Estimates from a network trained on simulations for real and hypothetical materials:

| compound | symmetry | case | theory | formation energy of a pair of neighbouring anti-site defects [eV] |
|---|---|---|---|---|
| CaLa2P2 | No. 127 | calcium–phosphorus anti-site defect pair, charge: 0 | ML-r²SCAN | 4.32 |
| Mg3ZrSc4Pd24 | No. 107 | scandium–palladium anti-site defect pair, charge: 0 | ML-r²SCAN | 0.83 |